ML-r2SCAN+rVV10 gives P63/mmc Ti(0001) on Pnma IrSi(011) (remark: this method failed a lab check) a work of separation of 4.63 J/m². ML-HSEsol gives K2CdSiSe4 (C2) a predicted band gap of 3.14 eV. an ML model of a dielectric-dependent hybrid with spin–orbit coupling gives the junction between β-Al1.5Ga0.5O3 and β-Al0.5In0.25Ga1.25O3, strained to β-Al1.5In0.25Ga0.25O3 (010) (remark: this method failed a lab check) an electron barrier from the first layer into the second of -1.33 eV. ML-r²SCAN gives Ga3Fe3Ru3Pt9Rh (P3m1) a bulk modulus of 234 GPa. ML-r2SCAN and r2SCAN+rVV10 predicts that Cd5SeS4 (R3c) has a static permittivity of 9.0. ML-r2SCAN+rVV10 predicts that In6WO12 (R-3) has a bulk modulus of 179 GPa. ML-r²SCAN predicts that Mg7Th(BO3)6 (P21) has a bulk modulus of 131 GPa. ML-r²SCAN predicts that CsTiMn2Re3Pd3 (P4/nmm) has a bulk modulus of 61 GPa.